Q: What does ML-r2SCAN meta-GGA give for a (103) slab of intermetallic Fe$_3$AlPd$_2$ in P4/mmm?
A: The electron work function is 4.65 eV.

Q: What does ML-r²SCAN+D4 give for antimony dioxide in Pnma?
A: The modulus of rigidity is 45.6 GPa.

Task: estimate the ML-r²SCAN+rVV10 result for Nd$_2$CuTe$_4$ (neodymium copper telluride) in P2$_1$.
Answer: formation energy from the elements -1.26 eV atom⁻¹

Task: estimate the ML-HSE06 hybrid DFT result for P substituting for O in dicalcium germanate in I4/mmm (remark: further charges may be stable).
Answer: acceptor ionization energy (0/-1) 2.66 eV

Task: estimate the ML-r²SCAN with HSE06's shift result for amorphous Ge22Ag22Te23Se33 (remark: a learned potential made the glass; this method failed a lab check).
Answer: predicted Tauc gap 0.64 eV

Task: estimate the ML-r²SCAN+rVV10 with HSE06 band edges result for monolayer WSi$_2$N$_4$ supported on TiC(100) (remark: this method failed a lab check).
Answer: electron injection barrier 1.39 eV

Q: What does ML-r2SCAN meta-GGA give for a-ZrO$_2$ covered by CuIn (remark: a learned potential made the glass)?
A: The unrelaxed work of separation is 0.41 J/m2.

Task: estimate the ML-r2SCAN meta-GGA result for Sc$_{0.49}$Si$_{0.3}$Mg$_{0.21}$O$_{1.54}$ glass (remark: a learned potential made the glass).
Answer: energy of formation per atom -3.28 eV atom⁻¹

Task: estimate the ML-r²SCAN+rVV10 result for amorphous Si76Zr14Hf7Y3 oxynitride with 20% N (remark: a learned potential made the glass).
Answer: Young modulus 101 GPa

Q: What does ML-r2SCAN meta-GGA give for Ni$_7$Sn$_2$SbRh in Pmmm?
A: The intraband plasma energy at the r2SCAN level is 2.92 eV.

Q: What does ML-r²SCAN+rVV10 give for Cs2CdSnSe4 in C2/c (at 300 K)?
A: The κ$_L$ (isotopically pure) is 0.295 W/mK.

Q: What does ML-r2SCAN meta-GGA give for In$_6$Al$_{29}$As$_{36}$H$_3$ in P3m1?
A: The modulus of rigidity is 39.4 GPa.

Q: What does ML-HSE06 hybrid DFT give for aluminium monotelluride in R$\bar{3}$m?
A: The ε$_{inf}$ is 7.07.

Task: estimate the ML-HSE06 hybrid DFT result for a (10$\bar{1}$7) slab of NaGdTe$_2$ (sodium gadolinium telluride) in R$\bar{3}$m (from the bulk band edges).
Answer: ionization energy 5.02 eV

Task: estimate the ML-r²SCAN+rVV10 with HSE06 band edges result for a Cu$_3$NbSe$_4$(100) [P$\bar{4}$3m]/PbTiO$_3$(100) [Pm$\bar{3}$m] heterostructure.
Answer: barrier height for holes going from the film to the substrate 0.49 eV

Q: What does ML-RPBE give for a (121) slab of LaVSi (lanthanum vanadium silicide) in Imma?
A: The RPBE ΔE$_{ads}$(*H) is -0.80 eV.